A fitted model's guesses for real and hypothetical materials (not first-principles results)

Cs5AsO (Pnma, orthorhombic)
functional: ML-r2SCAN+rVV10
E_form: -0.79 eV per atom